Machine-learning estimates, not calculations

Pm-3m MgAu(100) on R-3m Bi(01-12) | estimated r2SCAN+rVV10 | work of separation: 1.42 J/m²